monoclinic BaIr<sub>4</sub>S<sub>8</sub> in C2/m, paired Ba-on-Ir and Ir-on-Ba antisites, charge: 0 / ML-r2SCAN / ΔE for site exchange of a nearby atom pair 6.07 eV
gamma-UNa2F6, (Na_U + U_Na) defect complex, charge: 0 / ML-r²SCAN+U / ΔE for site exchange of a nearby atom pair 2.47 eV
SnNb2O6 in P-4, Sn and Nb on each other's sites, charge: 0 / ML-r2SCAN / ΔE for site exchange of a nearby atom pair 1.55 eV
trigonal ordered MoSe<sub>1.5</sub>S<sub>0.5</sub> in P3m1, paired S-on-Se and Se-on-S antisites, charge: 0 / ML-r²SCAN+rVV10 / ΔE for site exchange of a nearby atom pair -0.11 eV
Mg3AsC in Pm-3m, As and Mg on each other's sites, charge: 0 / ML-r2SCAN / ΔE for site exchange of a nearby atom pair 2.66 eV
tetragonal IrFe<sub>4</sub> in I4<sub>1</sub>/acd, paired Ir-on-Fe and Fe-on-Ir antisites, charge: 0 / ML-r2SCAN / ΔE for site exchange of a nearby atom pair 0.03 eV
orthorhombic ZrMnGa in Pnma, paired Mn-on-Ga and Ga-on-Mn antisites, charge: 0 / ML-r2SCAN / ΔE for site exchange of a nearby atom pair 1.10 eV
cubic Mn<sub>2</sub>GeO<sub>4</sub> in Fd-3m, paired O-on-Mn and Mn-on-O antisites, charge: 0 / ML-r2SCAN / ΔE for site exchange of a nearby atom pair 5.57 eV